Output of a DFT surrogate (not simulated directly).

Crystal & Space group & System & Theory & Remark & Result \\
\hline
potassium nickel zinc fluoride K$_{2}$NiZnF$_{6}$ & P4/mmm & - & ML-r²SCAN & - & electron mass (in the ab plane) 2.23 m_e \\
In$_{3}$Bi$_{7}$SbC$_{6}$Se$_{4}$ & Im$\bar{3}$m & - & ML-r²SCAN+rVV10 & - & permittivity at 633 nm (ε2) 18.0 \\
Sr$_{3}$AlGa$_{14}$BiPt$_{3}$ & Pm & - & ML-r²SCAN & - & cohesive energy 3.60 eV/atom \\
Nb-Pd-Zn compound Nb$_{2}$PdZn & P4/mmm & - & ML-r²SCAN & - & resistivity times mean free path along best axis 7.2 ×10⁻¹⁶ Ω m² \\
Co-Be compound CoBe$_{2}$ & Cmcm & - & ML-r²SCAN & - & reflectance (550 nm) 51.7 % \\
Mo-Sn compound MoSn & P2$_{1}$3 & - & ML-r²SCAN & - & interband ε2 (1.5 eV) 19.4 \\
Fr2KAlP2 & Ibam & - & ML-r²SCAN+rVV10 & - & predicted band gap with spin-orbit coupling 1.19 eV \\
CsInH4 & Pnma & - & ML-r²SCAN & - & Debye temperature of the mean phonon frequency 1196 K \\
potassium rubidium gold oxide KRbAu$_{2}$O$_{2}$ & Amm2 & - & ML-r²SCAN+rVV10 & - & distance to the next valence band 0.577 eV \\
copper gold telluride Cu$_{5}$Au$_{3}$Te & Cmcm & - & ML-r²SCAN & - & resistivity times mean free path along best axis 12.5 ×10⁻¹⁶ Ω m² \\
NdY$_{2}$Sc$_{3}$Si$_{2}$O$_{13}$ & P$\bar{6}$m2 & - & ML-r²SCAN & - & largest clamped film e31f 0.81 C/m² \\
hafnium zirconium rhodium antimonide HfZrRh$_{2}$Sb$_{2}$ & R3m & - & ML-r²SCAN & - & Young's modulus 183 GPa \\
C$_{6}$H$_{10}$N$_{2}$O$_{2}$ & P$\bar{1}$ & - & ML-r²SCAN+rVV10 & - & hole density of states mass 7.7 m_e \\
spinel Yb$_{2}$MnS$_{4}$ & - & - & ML-r²SCAN & - & spin polarisation at Fermi level 82 % \\
La (111) coating on Al-terminated 211 MAX-structured V$_{2}$AlC (0001) & - & - & ML-r²SCAN+rVV10 & this method failed a lab check & work of adhesion (at most twice the metal's surface energy) 1.73 J/m² \\
Cs₂Bi₂US₆ & C2/m, #12 & - & ML-r²SCAN+SOC & - & valence spin splitting 0.01 meV \\
Cr$_{2}$Br$_{3}$Cl$_{3}$ & R3 & - & ML-r²SCAN+U & - & distance to the next valence band of its spin 0.025 eV \\
Mn-Cu-Au-Ga compound Mn$_{5}$Cu$_{2}$Au$_{3}$Ga$_{15}$ & I4mm & - & ML-r²SCAN & - & lowest plasmon 14.5 eV \\
bismuth scandium oxide Bi$_{6}$ScO$_{12}$ & R$\bar{3}$ & - & ML-r²SCAN & - & formation energy with spin-orbit coupling -1.37 eV/atom \\
RuAl$_{2}$ (001)/t-ZrO$_{2}$ (101) stack & - & - & ML-r²SCAN+rVV10 & - & interface dipole 0.45 eV \\
In$_{2}$Po$_{2}$O$_{7}$ & Fd$\bar{3}$m & point defect H$_{i}$, at the chemical potential limit most favorable to the defect & ML-r²SCAN with HSE06 band edges & further charges may be stable & formation energy with Fermi level at valence band top (charge +1) -1.20 eV \\
Zn-Sn-Rh compound Zn$_{2}$SnRh$_{9}$ & R$\bar{3}$m & - & ML-r²SCAN & - & elastic constant (C33) 353 GPa \\
RbHgPO$_{4}$ & Cmcm & - & ML-r²SCAN & - & highest phonon frequency 1145 cm-1 \\
Er (10$\bar{1}$0)/Ba$_{2}$ZnO$_{3}$ (001) interface & - & - & ML-r²SCAN+rVV10 with HSE06 band edges & this method failed a lab check; 4f levels left out & hole barrier 4.05 eV \\